Rough figures, taken from calculations and perturbed at random

{"formula": "m-HfO2", "case": "first-neighbour pair formed by an empty O lattice site and substitutional Si on the Hf site", "xc": "approximate HSE06", "pair binding energy at total charge +2 [eV]": 0.65}
{"formula": "Ga2O3", "sg": "C2/m", "case": "interstitial C atom carrying total charge +4, β-phase", "xc": "approximate r2SCAN", "migration energy (along [0 1 0]) [eV]": 1.34}
{"formula": "alpha-Al2O3", "sg": "R-3c", "case": "O monovacancy directly beside one Ca atom in place of a host Al atom", "xc": "approximate HSE06", "pair binding energy (Ca_Al(-1) + v_O(+1) → Ca_Al–v_O(0)) [eV]": 1.5}
{"formula": "4H-SiC", "case": "substitutional O on the C sublattice", "xc": "approximate HSE06", "+1/0 ionization level above the VBM [eV]": 2.95}
{"formula": "monoclinic ZrO2", "case": "F on the O site paired with the Zr vacancy", "xc": "approximate HSE06", "remark": "the host may rearrange around F_O–v_Zr(+1); the host may rearrange around F_O–v_Zr(0); F_O–v_Zr can rearrange into a lower defect", "ε(+1/0) − E_V [eV]": 1.29}